Estimates, from a fitted model

ML-estimated polycrystalline bulk modulus [GPa]
Mn3Pb4O10: 88
BaV5Ag3O15: 58
KCuS2: 24.7
aluminum iodate: 37.1
Cs2Ca(CS3)2: 16.9
LaCo2: 95
LiH2: 18.1
rubidium triiodide: 6.3
KSeO3: 20.9
PbBiS2Cl: 40.7
Ga2CuS4 (Fd-3m): 80
RbMn13: 80
HfH12: 11.0
CaIr2O5: 144
Pb3Fe2O8: 117
CoAs2Te4: 33.3
YB2Pt2N: 225
SmSrO3: 109
Bi3TaO7: 82
YGe2C2: 106
BaBi10Rh4S2: 67
NaW3: 180
Pd3Ni (#194): 186
HfZr3O8: 178